Output of a DFT surrogate (not simulated directly)

Q: What does ML-r2SCAN meta-GGA give for a Hf2Ga/AlGaAs2 (001) stack?
A: The energy per unit interface area is 0.29 J/m^2.